Estimates, from a fitted model

Columns: ML-estimated bandgap [electronvolts]; ML-estimated high-frequency dielectric constant; ML-estimated modulus of compression [GPa]; ML-estimated formation enthalpy [eV atom⁻¹]
Mn₀.₉Cd₀.₁O: 3.30 4.73 142 -1.9
Cr₄Pb₂O₉F₂: 1.34 5.8 96 -2.1
Fe0.75Ni0.25F2: 5.11 2.27 101 -2.4
Na₂Tl₂GeO₄: 3.10 3.86 40.6 -1.5
KRb2YI6: 3.70 3.22 11.0 -1.7
In₂CuMnO₆: 1.53 6.2 184 -1.6
Ag₂BaSiSe₄: 1.79 6.4 42.3 -0.9
GaAs₀.₁Sb₀.₉: 0.65 14.3 58 -0.23
V₂Eu₄O₁₁: 2.96 4.37 126 -3.2
CsAsSe₂O₇: 4.51 3.21 30.2 -1.3
indium antimonate (InSbO₄): 3.54 3.93 194 -1.8
LiAsP₂S₆: 2.50 5.5 17.2 -0.49
ZnSrSiSe₄ (Ama2): 3.20 5.5 38.8 -1.2
AgInBaSe₃: 1.90 6.6 39.9 -1.1
In₅C₃N (P6₃/mmc): 0.89 9.9 101 0.38
Al₀.₉₅Ga₀.₀₅As₀.₈Sb₀.₂: 1.77 8.7 70 -0.50
Sc(BF4)3: 9.67 1.74 13.4 -3.4
MoSr₂O₅: 3.51 3.80 70 -2.8
HgTmCsTe₃: 1.71 7.0 21.1 -1.1
Cs₂KMoS₀.₆F₅.₄: 3.22 2.35 30.2 -2.7
Tl₂Mn₂Si₃Se₅S₄: 2.33 6.0 28.2 -0.73
Cs₀.₉₆K₀.₀₄BiSe₂: 0.90 8.7 29.2 -0.79
V₄AlSe₈: 0.18 13.8 86 -0.9
BiAs₃Pb₃O₁₂: 3.35 4.41 66 -1.4